- AgSnSe₈ (P1̄): ML-r2SCAN+rVV10 shear modulus 11 GPa
- Yb(OH)₂Cl (Pnma): ML-hybrid DFT (HSE06) shear modulus 35 GPa